Approximate values from a learned model for known or invented materials

## orthorhombic AgNa2N (Cmcm)
ML-HSE06 with spin-orbit coupling results
predicted band gap: 0.8 eV

## Ge27Ga19Te54 glass
ML-r2SCAN+rVV10 results
remark: a learned potential made the glass
formation energy: -0.1 eV/atom

## VS2–single-layer BiOI interface
ML-r2SCAN+rVV10 with HSE06 band edges results
remark: this method failed a lab check
electron barrier: 0.8 eV

## monoclinic CdHg2Te3 (Cc)
ML-r2SCAN+rVV10 results
remark: without LO-TO splitting
highest zone-center phonon frequency: 151 cm-1

## LaZn gate on HfO2, interfacial oxygen 4.5 nm⁻²
ML-r²SCAN results
remark: a learned potential made the glass; this method failed a lab check
effective work function: 3.4 eV

## trigonal La2Y2O7 (P-3m1)
ML-r²SCAN results
remark: without LO-TO splitting
highest zone-center phonon frequency: 764 cm-1

## BaAg2SiSe3S (Cm)
ML-HSE results
electronic permittivity: 6.0

## Cu(111) on Al2SiO5(101) (andalusite structure)
ML-r2SCAN+rVV10 results
remark: this method failed a lab check
work of separation: 0.7 J/m²